formula & space group & method & result \\
\hline
Ba$_{6}$Zn$_{3}$In$_{3}$As$_{3}$Rh$_{4}$ & R3m & ML-r²SCAN+rVV10 & lowest plasmon frequency 10.6 eV \\
Mg$_{3}$Ag$_{4}$Ga intermetallic & R$\bar{3}$m & ML-r²SCAN & heat of formation with spin-orbit effects included -0.19 eV/atom \\
Ba$_{6}$As$_{2}$P & P4mm & ML-r²SCAN+rVV10 & mean ε2 over 800–2500 nm (interband only, no Drude term) 3.4 \\
Sr$_{2}$La$_{6}$ZrCo$_{6}$As$_{3}$ & P$\bar{4}$m2 & ML-r²SCAN & reflectance at a wavelength of 633 nm 48.0 % \\
YCoIn & Pnma & ML-r²SCAN & vibrational energy at 0 K 25.1 meV atom⁻¹ \\
LaCu4P3 & P4/nmm & ML-r²SCAN & real part of the dielectric constant at a wavelength of 633 nm 9.8 \\
Sc2C3Rh & P63/mmc & ML-r²SCAN & interband contribution to ε$_{2}$ at 0.5 eV 20.4 \\
K$_{2}$BiScS$_{4}$ (potassium bismuth scandium sulfide) & P2/m & ML-r²SCAN & r2SCAN E$_{g}$ w/o SOC 2.20 eV \\